ML estimates for materials that may not exist (not simulated directly):

Calculations on KTa0.5Nb0.5O3/La0.5Bi0.5In0.5Y0.5O3 on La0.5Bi0.5In0.5Y0.5O3(001) with an ML model of a dielectric-dependent hybrid+SOC (remark: this method failed a lab check) yield an electron barrier from the first layer into the second of 1.5 eV.

With ML-r²SCAN+rVV10, we obtain for glassy Ta–Ga–Ti–O (20.8 at.% Ta, 7.5 at.% Ga, 2.8 at.% Ti and 68.9 at.% O) (remark: a learned potential made the glass) a Young's modulus of 91 GPa.

Calculations on Cr/Si(110) with ML-r²SCAN with HSE06 band edges (remark: this method failed a lab check) yield an electron barrier of 0.4 eV.

Calculations on the α-Ge3N4(10-10)/orthorhombic Bi2MoO6(100) heterojunction with ML-r²SCAN+rVV10 with HSE06 band edges yield a valence offset (film less substrate) of 1.1 eV.

With ML-r²SCAN+rVV10 with HSE06 band edges, we obtain for the Hg_i defect in Hg3Se2Br2 [I2_13] (optimal growth conditions for forming the defect) (remark: further charges may be stable) a formation energy with Fermi level in mid gap of 0.3 eV.

Calculations on K3Y3USe8 [R-3m] with ML-DFT-HSE06 yield an estimated band gap of 2.3 eV.

With ML-DFT-r2SCAN, we obtain for the dilute limit of Ca doping in Ag [Fm-3m] a heat of solution from its element of -0.4 eV.

With ML-r²SCAN+rVV10, we obtain for amorphous gallium magnesium tin oxide (Ga0.74Mg0.19Sn0.07O1.44) (remark: a learned potential made the glass) a Young's modulus of 120 GPa.

With ML-DFT-HSE06, we obtain for a (100)-oriented Cd2NbO(PO4)2 surface [I4cm] (from the bulk band edges) an ionization energy of 6.3 eV.

Calculations on a-Se-S-Sb (9 at.% S and 3 at.% Sb, balance Se) with ML-r²SCAN with HSE06's shift (remark: a learned potential made the glass; this method failed a lab check) yield an estimated Tauc gap of 1.4 eV.

With ML-DFT-r2SCAN, we obtain for Fe3InO6 [P-1] (remark: without LO-TO splitting) a top optical phonon of 702 cm-1.

Calculations on a NbC(100) contact to single-layer WSe2 with ML-r²SCAN+rVV10 with HSE06 band edges (remark: this method failed a lab check) yield an electron barrier of 0.4 eV.

Calculations on LaScO3/SrHf0.25Ti0.75O3 on a (001) CaTiO3 substrate with an ML model of a dielectric-dependent hybrid+SOC (remark: this method failed a lab check) yield an electron barrier from the first layer into the second of -2.6 eV.

With ML-DFT-r2SCAN, we obtain for Ho2Mg2GeSO6 [C2/c] a hole mass of 1.9 m_e.

With ML-r²SCAN+rVV10 with HSE06 band edges, we obtain for the Se_Sn defect in SnSe2 [P2_1/c] (optimal growth conditions for forming the defect) (remark: further charges may be stable) a formation energy with Fermi level in mid gap of 1.0 eV.

Calculations on amorphous Hf73Ta18Ca9 oxide with ML-r²SCAN+rVV10 (remark: a learned potential made the glass) yield a density of 8.7 g/cm³.

With ML-DFT-r2SCAN, we obtain for Y9In6Si2Ag3Ge4Te3 [P-62m] a plasma frequency of 2.2 eV.

With ML-r²SCAN+rVV10 with HSE06 band edges, we obtain for a Mo(110) contact to single-layer MoSi2N4 (remark: this method failed a lab check) an electron barrier of 0.0 eV.

Calculations on Ni14Ag6Pd3Pt10Au3 [I4/mmm] with ML-DFT-r2SCAN yield a bulk modulus of 180 GPa.

Calculations on AlSb/InAsSb (Sb fraction 0.0625) on a (001) InP substrate with ML-HSE06+SOC (remark: this method failed a lab check) yield an electron barrier from the first layer into the second of -1.0 eV.

Calculations on cubic CdF2(110) deposited on trigonal SiO2(01-11), lattice match 2 with ML-r²SCAN+rVV10 (remark: this method failed a lab check) yield a work of separation of 1.7 J/m².

With ML-DFT-r2SCAN, we obtain for Sr5Cu2O8 [I4/mmm] a shear modulus of 53 GPa.

Calculations on a Pt(111)/Al-ended γ-LiAlO2-type LiAlO2(101) stack with ML-r²SCAN+rVV10 with HSE06 band edges yield an electron barrier of 3.8 eV.

With ML-DFT-r2SCAN, we obtain for BaPr2CdS5 [I4/mcm] (at a temperature of 300 K) an isotopically pure lattice thermal conductivity of 1.1 W/(m K).

With ML-HSE06 on a learned potential's paths, we obtain for La migration by the vacancy mechanism in LaScO3 [Pnma] (charge: 3, path: the easiest) a migration barrier of 3.4 eV.

Calculations on amorphous germanium aluminum oxide (Ge0.7Al0.3O1.85) with ML-DFT-r2SCAN (remark: a learned potential made the glass) yield a formation energy of -2.4 eV/atom.

With ML-DFT-r2SCAN, we obtain for Mg15BAsS15 [R3m] a shear modulus of 24 GPa.

Calculations on a (210)-oriented Al6Fe2B3 surface [P4/m] with ML-DFT-r2SCAN yield a work function of 4.3 eV.

With ML-HSE06+SOC, we obtain for In0.625Al0.375As0.3125Sb0.6875/GaSb on a (001) In0.81Al0.19As substrate (remark: this method failed a lab check) a hole barrier from the first layer into the second of -0.2 eV.

Calculations on the TlV–a-SiO2 interface with ML-DFT-r2SCAN (remark: a learned potential made the glass; this method failed a lab check) yield an effective work function of 3.9 eV.

With ML-DFT-r2SCAN, we obtain for Rb5LiPu2Ti2Se10 [R3] a bulk modulus of 27 GPa.

With ML-DFT-HSE06, we obtain for Gd3MgSi4NiRh2 [R-3m] an estimated band gap of 0.0 eV.